Machine-learning estimates, not calculations

{"compound": "monoclinic ZrO2", "space_group": "P21/c", "system": "Ga on O's site next to La on Zr's site", "method": "ML-HSE", "remark": "shallow levels aren't counted", "acceptor level (0/1−) above Ev [eV]": 3.18}
{"compound": "zinc-blende GaP", "system": "Be-Ga pair (Be_Ga–Ga_P)", "method": "ML-estimated HSE", "remark": "shallow levels aren't counted", "donor level (1+/0) above Ev [eV]": 0.12}